| Compound | Symmetry | System | Functional | Remark | Result |
|---|---|---|---|---|---|
| ordered Ge0.3125Si0.6875 | P1, no. 1 | - | ML-r2SCAN | - | static relative permittivity 12.6 |
| Cu5Se3 | Pmmn, no. 59 | - | ML-HSE06+D3 | - | estimated VBM–CBM gap 0.00 eV |
| Sb3Te7 | P1, no. 1 | - | ML-r2SCAN | - | electron effective mass 0.44 m_e |
| TlCaIO6 | P-31c, no. 163 | (10-10) slab | ML-r2SCAN | - | ionisation energy 6.57 eV |
| crystalline MoWC2 on amorphous HfO2 with 4.5 O/nm² between them | - | - | ML-r2SCAN | a learned potential made the glass | unrelaxed Wad 3.00 J/m2 |
| GaZnAlSiOx glass (Ga:Zn:Al:Si = 44:42:8:6) | - | - | ML-r2SCAN | a learned potential made the glass | εs 11.0 |
| Pb3Ti on amorphous Al2O3 | - | - | ML-r2SCAN | a learned potential made the glass | unrelaxed Wad 0.43 J/m2 |
| CaSc2HfO6 | R3, no. 146 | substitutional Y impurity at the O site | ML-r²SCAN with HSE06 band edges | further charges may be stable | donor level (+/0) above Ev 4.62 eV |